Predictions of a model fitted to DFT for materials that may not exist (not calculations).

a-Ge27Si21Te52 (at.%) by ML-r2SCAN+D3 (remark: a learned potential made the glass) -> ΔE_form 0.07 eV/atom
a-Sr$_{0.53}$Si$_{0.34}$Ta$_{0.07}$Y$_{0.06}$O$_{1.48}$ by ML-r2SCAN (remark: a learned potential made the glass) -> ΔE_form -3.22 eV/atom
amorphous Ta70Mg18Sr9Sb3 oxide by ML-r2SCAN (remark: a learned potential made the glass) -> ΔE_form -2.92 eV/atom
a-Al0.59Si0.41O1.348N0.238 by ML-r2SCAN (remark: a learned potential made the glass) -> ΔE_form -2.71 eV/atom
a-Y0.53Ge0.47O1.349N0.257 by ML-r2SCAN (remark: a learned potential made the glass) -> ΔE_form -2.67 eV/atom
a-(SiO2)0.802(Al2O3)0.108(Y2O3)0.09 by ML-r2SCAN (remark: a learned potential made the glass) -> ΔE_form -3.08 eV/atom
amorphous Si76Y21Ti3 oxynitride with 12% N by ML-r2SCAN (remark: a learned potential made the glass) -> ΔE_form -2.84 eV/atom
a-Ge23Te67Se10 (at.%) by ML-r2SCAN+D3 (remark: a learned potential made the glass) -> ΔE_form 0.05 eV/atom
a-Si9Sb24Te13Se54 (at.%) by ML-r2SCAN+D3 (remark: a learned potential made the glass) -> ΔE_form -0.20 eV/atom
a-Si0.54La0.46O1.469N0.2 by ML-r2SCAN (remark: a learned potential made the glass) -> ΔE_form -3.10 eV/atom
amorphous As20Si5Te46S29 by ML-r2SCAN+D3 (remark: a learned potential made the glass) -> ΔE_form -0.04 eV/atom
a-(Ga2O3)0.96(Y2O3)0.04 by ML-r2SCAN (remark: a learned potential made the glass) -> ΔE_form -2.29 eV/atom
a-(Ta2O5)0.48(Al2O3)0.34(La2O3)0.18 by ML-r2SCAN (remark: a learned potential made the glass) -> ΔE_form -3.17 eV/atom
a-Ge12As8Te75Se5 (at.%) by ML-r2SCAN+D3 (remark: a learned potential made the glass) -> ΔE_form 0.08 eV/atom
a-Ge5Si17Te78 (at.%) by ML-r2SCAN+D3 (remark: a learned potential made the glass) -> ΔE_form 0.06 eV/atom
amorphous Ge20As15O20Te45 by ML-r2SCAN+D3 (remark: a learned potential made the glass) -> ΔE_form -0.21 eV/atom
a-Si0.74Y0.26O0.994N0.584 by ML-r2SCAN (remark: a learned potential made the glass) -> ΔE_form -2.39 eV/atom
amorphous Ge24Sb9Te38S29 by ML-r2SCAN+D3 (remark: a learned potential made the glass) -> ΔE_form -0.09 eV/atom
a-Ge7Sb19S74 (at.%) by ML-r2SCAN+D3 (remark: a learned potential made the glass) -> ΔE_form -0.10 eV/atom
a-As46Sb13Se41 (at.%) by ML-r2SCAN+D3 (remark: a learned potential made the glass) -> ΔE_form 0.00 eV/atom
a-(GeO2)0.844(Ta2O5)0.156 by ML-r2SCAN (remark: a learned potential made the glass) -> ΔE_form -2.36 eV/atom
a-Si14As14Te72 (at.%) by ML-r2SCAN+D3 (remark: a learned potential made the glass) -> ΔE_form 0.07 eV/atom
a-(Al2O3)0.538(MgO)0.354(SiO2)0.108 by ML-r2SCAN (remark: a learned potential made the glass) -> ΔE_form -3.05 eV/atom
amorphous Al59Mg41 oxide by ML-r2SCAN (remark: a learned potential made the glass) -> ΔE_form -3.00 eV/atom